The (111) surface of La₃Co₃S₁₁ (#201) was studied in ML-DFT (r2SCAN), where its work function Φ equals 4.9 eV.
Within ML-DFT (r2SCAN), Y₂NbRu₅B₂ (#127) is found to have a ΔEf of -0.5 eV atom⁻¹.
33.3Bi₂O₃–45TiO₂–21.7Ga₂O₃ glass (mol%) was studied in ML-DFT (r2SCAN) (remark: a learned potential made the glass), where its low-frequency dielectric constant equals 23.
SrWO₄ (#58) was studied in ML-DFT (r2SCAN), where its clamped-ion permittivity ε∞ computed with the r2SCAN functional equals 3.5.
ordered InSb₀.₂₅P₀.₇₅ (#215) (temperature: 300) was studied in ML-r2SCAN+rVV10, where its lattice contribution to the thermal conductivity at 300 K (directional average, single isotope per element, r2SCAN + BTE) equals 21 W m-1 K-1.
The (101̄2) surface of V₉C₂N₄ (#165) was studied in ML-DFT (r2SCAN), where its work function Φ equals 3.5 eV.
a film of antifluorite Na₂O(110) on rhombohedral LiCoO₂(101̄4) was studied in ML-r2SCAN+rVV10 with HSE06 band edges, where its ΔEv (Na₂O relative to LiCoO₂) equals -0.4 eV.
Within ML-DFT (r2SCAN), the AgAl–a-Al₂O₃ interface (remark: a learned potential made the glass; this method failed a lab check) is found to have an EWF of 3.8 eV.